A fitted model's guesses for materials that may not exist (not simulated directly).

## CaBe$_2$P$_2$ in I4/mcm
ML-DFT-r2SCAN results
static dielectric constant: 17

## film of TiN(001) on fluorite-structured BaF$_2$(110)
ML-r²SCAN+rVV10 results
remark: this method failed a lab check
work of separation: 0.6 J/m²

## amorphous In9Ge12Se79
ML-r²SCAN+rVV10 results
remark: a learned potential made the glass
formation energy: -0.2 eV/atom

## BeCdTe$_2$ in R3m, Cd$_{\mathrm{i}}$ defect
ML-DFT-HSE06 results
remark: further charges may be stable
transition level above valence band (+1/0): 1.2 eV

## BaLiTeF in P4/nmm, Te vacancy
ML-DD-RSH-CAM results
remark: further charges may be stable
transition level above valence band (+1/0): 2.7 eV

## monolayer SnSe2 on TaC(100)
ML-r²SCAN+rVV10 results
unrelaxed work of separation: 1.2 J/m²

## a-(Al$_2$O$_3$)$_{0.426}$(HfO$_2$)$_{0.45}$(P$_2$O$_5$)$_{0.124}$
ML-DFT-r2SCAN results
remark: a learned potential made the glass
static dielectric constant: 10

## RhHf$_2$Ga$_3$(1 0 5) slab in Immm
ML-DFT-r2SCAN results
work function: 4.3 eV